Estimated by a model fitted to DFT

compound, theory, remark, work of separation [J/m²]
Li2O (111) with an Au (001) overlayer, surrogate r2SCAN+rVV10, this method failed a lab check: a work of adhesion's change between two substrates, 0.76
tetragonal TiAl (001)/cubic ZrRu (100) interface, surrogate r2SCAN+rVV10, -, 5.31
orthorhombic CoB (210)/tetragonal Zr3Te (110) interface, surrogate r2SCAN+rVV10, -, 4.44
monoclinic TiS3 (001)/cubic SrF2 (110) interface, surrogate r2SCAN+rVV10, -, 0.27
hexagonal LaCu2 (0001)/orthorhombic GeS (100) interface, surrogate r2SCAN+rVV10, this method failed a lab check: work of separation, 1.64
rhombohedral AlF3 (01-12)/cubic KCl (100) interface, surrogate r2SCAN+rVV10, -, 0.31
tetragonal TaRu (101)/cubic La2Hf2O7 (110) interface, surrogate r2SCAN+rVV10, this method failed a lab check: work of separation, 1.35
monoclinic NbTe2 (10-1)/rhombohedral BaSiF6 (10-10) interface, surrogate r2SCAN+rVV10, this method failed a lab check: work of separation, 0.22